Values estimated by a neural network for real and hypothetical materials

Task: estimate the ML-r2SCAN+rVV10 with HSE06 band edges result for Tl (0001) on an Y2O3 (110) substrate.
Answer: barrier height ΦBn 2.30 eV

Q: What does ML-r2SCAN+rVV10 with HSE06 band edges give for F-43m LiZnP(110) on Pnma CsPbBr3(010)?
A: The valence band offset ΔEv (positive if lower in CsPbBr3) is 0.85 eV.

Q: What does ML-r2SCAN+rVV10 give for amorphous TiAlBaOx (Ti:Al:Ba = 43:30:27) (remark: a learned potential made the glass)?
A: The elastic modulus (E) is 77 GPa.

Task: estimate the ML-r2SCAN+rVV10 result for Al (111) on a B-terminated TiB2 (0001) substrate (remark: this method failed a lab check).
Answer: W_sep 3.46 J/m²

Q: What does ML-r2SCAN with HSE06's shift give for amorphous tantalum gallium oxide (Ga/(Ta+Ga) = 0.11) (remark: a learned potential made the glass; this method failed a lab check)?
A: The estimated Tauc gap energy ET is 4.70 eV.

Task: estimate the ML-r²SCAN result for V3Sb2 (C2/m).
Answer: plasma energy ħω_p 1.51 eV

Q: What does ML-r2SCAN+rVV10 give for monoclinic RbCeGeSe4 (P21)?
A: The estimated band gap Eg is 0.85 eV.

Task: estimate the ML-r²SCAN result for monoclinic Er4B4O11F2 (C2/c).
Answer: hole effective mass mh* 6.4 m_0

Task: estimate the ML-r²SCAN result for tetragonal Pa2CoIn8 (P4/mmm).
Answer: B0 79 GPa

Task: estimate the ML-r²SCAN result for monoclinic Hg2VO3(PO4) (Cm).
Answer: average electron effective mass 1.30 m_0

Q: What does ML-r²SCAN give for orthorhombic Pr2Ga (Pnma)?
A: The plasma energy ħω_p is 2.24 eV.

Task: estimate the ML-r2SCAN, quasi-harmonic to first order result for tetragonal ScPa2Ga2SbO12 (I41md).
Answer: direction-averaged linear expansion coefficient αL(300 K) computed with the r2SCAN functional 5.1 ×10⁻⁶ K⁻¹

Q: What does ML-HSE give for a Co atom occupying a Ga lattice site in tetragonal Ga2TeS2 (I41md) (remark: further charges may be stable)?
A: The (0/-) defect level above the top of the valence band is 0.52 eV.

Q: What does ML-r²SCAN give for tetragonal Zr3Cu2 (I4/mmm)?
A: The shear modulus μ is 42.8 GPa.

Task: estimate the ML-r²SCAN result for a dilute Zn solute in Ni (Fm-3m).
Answer: dissolution energy from the elemental solute -0.38 eV

Task: estimate the ML-r²SCAN result for orthorhombic Sc2VN3 (Immm).
Answer: shear modulus μ 175 GPa